Values estimated by a neural network for possibly hypothetical materials

Compound & Space group & Method & Predicted energy gap [eV] \\
\hline
Ni4Ir3 & Pmmm & ML-r²SCAN & 0.00 \\